Estimates, from a fitted model

For each compound: ML-estimated cell parameter a [Angstrom]; ML-estimated bulk modulus B [GPa]
Fd-3m Y2SnPtS7, 10.43 72
R$\bar{3}$m Li$_{0.21}$Na$_{0.79}$NiO$_2$, 3.235 113
P4/nmm GdSiPt, 4.465 137
P$\bar{6}$2m AlCeIr, 7.32 110
P$\bar{3}$c1 Sr$_3$Bi$_2$SeO$_9$, 7.29 73
R$\bar{3}$m KCeO$_2$, 3.618 76
P6$_3$/mcm Sr$_5$P$_3$I, 9.49 39.9
dipotassium diselenide (P6$_3$/mmc), 6.93 17.9